Estimates, from a fitted model

# ML-estimated volume per atom [Å³ per atom]; ML-estimated bulk modulus B [GPa]; ML-estimated thermal conductivity [W/(cm K)]
Ba2MnCr2CuF14: 13.34, 51, 0.0137
FeNiBO4: 9.40, 170, 0.070
C26H12Cl4GaSe14: 16.25, 12, 0.0290
RbMgH10Ru2C4S22: 19.35, 12, 0.0176
NaNdP2H2C0.98Ge0.02O7: 12.00, 55, 0.0141
GdMn2In: 20.2, 65, 0.072
As8RhW: 18.30, 130, 0.0363
YMgAu (Pnma): 22.4, 74, 0.169
SrSc2NiO5 (I4/mcm): 11.93, 150, 0.0340
Pr2ZnSnO6: 12.85, 160, 0.0295
PrMg2Pd2: 21.0, 70, 0.238
RbSbP2Se6: 28.3, 19, 0.0069
Ho2Cu2O4.97Se0.03: 13.09, 130, 0.0310
Nd3Y5O12: 15.28, 150, 0.0426
Mg2BN2I (Pbca): 17.95, 53, 0.0370
Sr2H2O3: 13.39, 39, 0.0456
GdNaSb2 (P4/nmm): 27.9, 40, 0.093
SrEu2ZnO5 (Pnma): 13.78, 120, 0.0301
SnAs2Cl8O3: 24.8, 12, 0.0096
Sr2P3S5O18: 13.95, 33, 0.0198
BaLu2Co2O7: 12.24, 140, 0.0264
In2Cu: 19.85, 73, 1.08
Er2O2(GeN2): 14.25, 150, 0.053
BaI4Pr: 40.3, 22, 0.0056